Predictions of a model fitted to DFT for materials that may not exist (not first-principles results).

formula  method  remark  result
tetragonal Pb<sub>2</sub>ZrTiO<sub>6</sub> (100) [perovskite (110)] grown on cubic La<sub>2</sub>Hf<sub>2</sub>O<sub>7</sub> (110)  ML-r²SCAN+rVV10  this method failed a lab check  work of separation 1.25 J/m²
Ru3Tl on amorphous SiO2  ML-DFT (r2SCAN)  a learned potential made the glass; this method failed a lab check  effective work function 4.05 eV